All results below come from a machine-learned surrogate that estimates what the named method would give; none is a calculation or measurement. Some random noise has been added.

The ML-estimated HSE06 value of the defect-pair binding energy (all species neutral, positive for attraction) for the Mo interstitial and one H atom in an interstitial position on neighbouring sites in Ge is 2.1 eV.
For the defect in Si (Fd-3m) made by adding a single Ni interstitial to the vacancy-dopant cluster Mg3V, the neutral-interstitial binding energy at the ML-estimated HSE06 level of theory is 1.51 eV.
In the case of a defect pair in SiGe, ordered as zinc blende (the real alloy is random) with the S_i defect next to Se on the Ge sublattice, the binding energy (energy released when two neutral defects form a neutral pair) from ML-estimated HSE06 is 1.4 eV.
Note that the ML-estimated HSE06 binding energy (drop in energy from two distant neutral defects to one neutral pair) for vanadium at an interstitial site immediately neighbouring N occupying one Ge site in SiGe, ordered as zinc blende (the real alloy is random) is 2.76 eV.
The short answer is that the ML-estimated HSE06 binding energy (separated minus paired, all defects neutral) for a pair of adjacent defects in SiGe comprising substitutional Sn on the Si site and a single Fe atom replacing Si is 0.17 eV.
The ML-estimated HSE06 functional places the binding energy (drop in energy from two distant neutral defects to one neutral pair) for the nearest-neighbour configuration of one Fe atom in an interstitial position and Na at a site normally held by Ge in germanium at about 2.18 eV.
The table lists the ML-estimated HSE06 pairing energy (isolated neutral defects minus neutral pair, positive if bound) for a single Pt atom replacing Si immediately neighbouring substitutional Ca on the Si site in SiGe as 0.7 eV.
